ZrRu on GaN(0001); ML-r2SCAN; specific interfacial energy 1.51 J/m²
RhPb2 on a cadmium selenide (000-1) substrate; ML-r2SCAN; specific interfacial energy 0.28 J/m²
titanium silicon carbide on a Cd2SeTe(110) substrate; ML-r2SCAN; specific interfacial energy -0.98 J/m²
dimolybdenum nitride on a 3C-SiC(001) substrate; ML-r2SCAN; specific interfacial energy 1.08 J/m²
Ag3Sb on ZnO(0001); ML-r2SCAN; specific interfacial energy 0.93 J/m²
V3Si on GaAs(110); ML-r2SCAN; specific interfacial energy 1.00 J/m²
lanthanum monosilicide on a H-terminated diamond(111) substrate; ML-r2SCAN; specific interfacial energy -0.09 J/m²
Lu5Si3 on a silicon(110) substrate, with segregated Sb; ML-r2SCAN; specific interfacial energy 0.70 J/m²
Re on Si(001); ML-r2SCAN; specific interfacial energy 1.08 J/m²
iron tetraboride on an indium arsenide (001) substrate; ML-r2SCAN; specific interfacial energy 1.86 J/m²
NbNi3 on a zinc oxide (000-1) substrate; ML-r2SCAN; specific interfacial energy 0.56 J/m²
TaB2 on GaP(001); ML-r2SCAN; specific interfacial energy 1.09 J/m²
Sc5Sn3 on 3C-SiC(001); ML-r2SCAN; specific interfacial energy 1.64 J/m²
vanadium disilicide on an indium phosphide (110) substrate; ML-r2SCAN; specific interfacial energy 1.62 J/m²
Cr3Ge on a zinc selenide (001) substrate; ML-r2SCAN; specific interfacial energy 1.71 J/m²
Lu5Si3 on an AlGaN2(000-1) substrate; ML-r2SCAN; specific interfacial energy -0.16 J/m²